Estimates for ideal, clean interfaces

Formula; Functional; Remark; W_sep [J m⁻²]
Ti3O(10-10)/AlN(10-10) junction; surrogate r²SCAN+rVV10; this method failed a lab check: work of separation; 3.02
TaAs(001)/ScNbO4(11-1) junction; surrogate r²SCAN+rVV10; this method failed a lab check: work of separation; 2.58
hexagonal YSi2(10-11)/TiAl(101) junction; surrogate r²SCAN+rVV10; -; 2.52
PaAs2(001)/Cu6Sn5(110) junction; surrogate r²SCAN+rVV10; -; 1.31
Sr(001)/C-ended WC(0001) (tungsten carbide type) interface; surrogate r²SCAN+rVV10; this method has passed no lab check, and failed one on pairs that react; 3.06
Fm-3m Mg2Si(110) on P63mc ZnO(10-10); surrogate r²SCAN+rVV10; -; 1.52
Ti(10-11)/NbAs(103) junction; surrogate r²SCAN+rVV10; -; 3.99
P-421m BaS3(100) on P63mc InN(0001)B; surrogate r²SCAN+rVV10; -; 1.39
Te(10-10)/AgAlTe2(110) junction; surrogate r²SCAN+rVV10; -; 0.4
BaMg2Bi2(0001)/KPrS2(10-14) junction; surrogate r²SCAN+rVV10; -; 0.66
BeF2(10-11)/Al4C3(0001) junction; surrogate r²SCAN+rVV10; -; 0.64
RuAl(110)/Li2CO3(001) (zabuyelite type) interface; surrogate r²SCAN+rVV10; this method failed a lab check: a work of adhesion's change between two substrates; 0.39
Zr5Si3(10-10)/orthorhombic perovskite BaTiO3(010) junction; surrogate r²SCAN+rVV10; this method failed a lab check: work of separation; 2.38
YMg(100)/HfS2(0001) junction; surrogate r²SCAN+rVV10; this method failed a lab check: work of separation; 2.13
I4/mmm TaNi2(112) on Im-3m Ta(100); surrogate r²SCAN+rVV10; -; 4.86
HfSi(210)/zinc-blende BN(100) junction; surrogate r²SCAN+rVV10; this method failed a lab check: work of separation; 2.31
Na(110)/Ba2NF(10-14) junction; surrogate r²SCAN+rVV10; this method failed a lab check: work of separation; 0.34
Pm-3m RuAl(100) on Pnma Ru4Si3(001); surrogate r²SCAN+rVV10; -; 4.88
Tm(0001)/Ti5Al2C3(0001) junction; surrogate r²SCAN+rVV10; -; 3.2
TiIr3(100)/ZnIn2Te4(100) junction; surrogate r²SCAN+rVV10; this method failed a lab check: work of separation; 2.42
Pm-3m TaIr3(100) on I4/mmm Sr4As2O(001); surrogate r²SCAN+rVV10; this method failed a lab check: work of separation; 1.85
AgBr(110)/Ge(110) junction; surrogate r²SCAN+rVV10; -; 1.05
Fm-3m Pd(111) on P-62m Pd2Si(10-10); surrogate r²SCAN+rVV10; -; 3.67
P63/mmc PtSn(10-11) on P6322 Ni3N(0001); surrogate r²SCAN+rVV10; -; 3.21
RuO2(110)/WP2(021) junction; surrogate r²SCAN+rVV10; -; 1.97
Cmcm ScSi(111) on P-3m1 TiSe2(0001); surrogate r²SCAN+rVV10; -; 0.94
C2/c Pd5B2(100) on Fm-3m Co2MnGe(110); surrogate r²SCAN+rVV10; -; 3.27
R-3 ZnTiO3(0001) on C2/m In2Ge2O7(010); surrogate r²SCAN+rVV10; -; 1.83
P4132 Nb3Al2C(100) on P-3m1 PtTe2(0001); surrogate r²SCAN+rVV10; -; 1.53
Zr5Te4(110)/BaHCl(101) junction; surrogate r²SCAN+rVV10; this method failed a lab check: work of separation; 0.55
LuS(100)/Nb3Si(100) junction; surrogate r²SCAN+rVV10; -; 2.53
SrMg2Bi2(0001)/Ba2ZrO4(001) junction; surrogate r²SCAN+rVV10; -; 1.06